Estimates for ideal, clean interfaces

* cubic TaC(100) on top of tetragonal Hf<sub>2</sub>Si(101): ML-r²SCAN+rVV10 interfacial work of separation 3.17 J/m²
* hexagonal SrAg<sub>5</sub>(0001) on top of tetragonal Mo<sub>2</sub>N(101): ML-r²SCAN+rVV10 interfacial work of separation 2.7 J/m²
* film of Be(0001) on SrMoO<sub>3</sub>(110): ML-r²SCAN+rVV10 (remark: this method has passed no lab check, and failed one on pairs that react) interfacial work of separation 2.15 J/m²
* rhombohedral Ni<sub>3</sub>S<sub>2</sub>(10-11) on top of cubic ScPd<sub>3</sub>(110): ML-r²SCAN+rVV10 interfacial work of separation 2.21 J/m²
* Fm-3m ZrB12(100) on Pnma Ni3B(011): ML-r²SCAN+rVV10 interfacial work of separation 4.33 J/m²
* orthorhombic LaRh(010) on top of hcp Er(0001): ML-r²SCAN+rVV10 interfacial work of separation 1.97 J/m²
* cubic FeRh(110) on top of tetragonal RbAlF<sub>4</sub>(001): ML-r²SCAN+rVV10 (remark: this method failed a lab check: work of separation) interfacial work of separation 0.19 J/m²
* cubic HfC(100) on top of body-centered cubic V(100): ML-r²SCAN+rVV10 interfacial work of separation 3.51 J/m²
* cubic ZrRu(100) on top of B1 ThSe(100): ML-r²SCAN+rVV10 interfacial work of separation 2.99 J/m²
* Pm-3m Ni3Ge(100) on C2/m MgV2O6(001): ML-r²SCAN+rVV10 (remark: this method failed a lab check: work of separation) interfacial work of separation 1.76 J/m²
* rutile-type RuO<sub>2</sub>(100) on top of orthorhombic BaSiN<sub>2</sub>(010): ML-r²SCAN+rVV10 (remark: this method failed a lab check: work of separation) interfacial work of separation 1.13 J/m²
* Pt(111) on NiGe(111) (MnP structure): ML-r²SCAN+rVV10 (remark: this method has passed no lab check, and failed one on pairs that react) interfacial work of separation 3.87 J/m²
* monoclinic Nb<sub>6</sub>C<sub>5</sub>(021) on top of tetragonal MoO<sub>2</sub>(100): ML-r²SCAN+rVV10 interfacial work of separation 2.36 J/m²
* hexagonal Ho(0001) on top of hexagonal WC(10-11): ML-r²SCAN+rVV10 interfacial work of separation 3.82 J/m²
* cubic MgAu(100) on top of face-centered cubic Au(111): ML-r²SCAN+rVV10 interfacial work of separation 2.61 J/m²
* monoclinic Ga<sub>2</sub>Se<sub>3</sub>(010) on top of rhombohedral YOF(0001): ML-r²SCAN+rVV10 interfacial work of separation 0.34 J/m²
* orthorhombic Cu<sub>2</sub>GeTe<sub>3</sub>(010) on top of defect chalcopyrite ZnIn<sub>2</sub>Te<sub>4</sub>(100): ML-r²SCAN+rVV10 (remark: this method failed a lab check: work of separation) interfacial work of separation 0.25 J/m²
* hexagonal Hf(10-10) on top of face-centered cubic Pt(100): ML-r²SCAN+rVV10 interfacial work of separation 6.74 J/m²
* Mn5Si3-type Y<sub>5</sub>Si<sub>3</sub>(10-10) on top of trigonal Ti<sub>2</sub>O(0001): ML-r²SCAN+rVV10 interfacial work of separation 3.29 J/m²
* Rh(111) on Ca-ended CaTiO3(010) (orthorhombic perovskite structure): ML-r²SCAN+rVV10 (remark: this method failed a lab check: a work of adhesion's change between two substrates) interfacial work of separation 1.22 J/m²
* orthorhombic CaZrO<sub>3</sub>(001) on top of cubic BAs(110): ML-r²SCAN+rVV10 interfacial work of separation 1.45 J/m²
* CsCl-type TbMg(110) on top of wurtzite-derived Zn<sub>2</sub>PN<sub>3</sub>(100): ML-r²SCAN+rVV10 (remark: this method failed a lab check: work of separation) interfacial work of separation 2.27 J/m²
* cubic YB<sub>12</sub>(100) on top of orthorhombic Bi<sub>2</sub>TeO<sub>6</sub>(010): ML-r²SCAN+rVV10 (remark: this method failed a lab check: work of separation) interfacial work of separation 3.66 J/m²
* Fd-3m LaNi2(100) on Fd-3m LiGa(111): ML-r²SCAN+rVV10 interfacial work of separation 1.8 J/m²
* orthorhombic Sr<sub>3</sub>As<sub>4</sub>(110) on top of cubic LiBr(100): ML-r²SCAN+rVV10 interfacial work of separation 0.41 J/m²
* hexagonal Ti(0001) on top of cubic YIr<sub>2</sub>(110): ML-r²SCAN+rVV10 interfacial work of separation 5.3 J/m²
* cubic TiN(100) on top of hexagonal Hf<sub>2</sub>S(0001): ML-r²SCAN+rVV10 interfacial work of separation 2.97 J/m²
* antifluorite Rh<sub>2</sub>P(111) on top of tetragonal CrO<sub>2</sub>(101): ML-r²SCAN+rVV10 interfacial work of separation 1.81 J/m²
* MgCu2-type ZrW<sub>2</sub>(110) on top of cubic RbCl(110): ML-r²SCAN+rVV10 (remark: this method failed a lab check: work of separation) interfacial work of separation 0.75 J/m²
* film of Mo(110) on Al-ended Ti<sub>2</sub>AlC(0001): ML-r²SCAN+rVV10 (remark: this method has passed no lab check, and failed one on pairs that react) interfacial work of separation 4.54 J/m²
* film of Ru(0001) on ReB<sub>2</sub>(10−10): ML-r²SCAN+rVV10 (remark: this method has passed no lab check, and failed one on pairs that react) interfacial work of separation 5.26 J/m²
* cubic LaSn<sub>3</sub>(100) on top of orthorhombic ZnSiN<sub>2</sub>(100): ML-r²SCAN+rVV10 (remark: this method failed a lab check: work of separation) interfacial work of separation 2.09 J/m²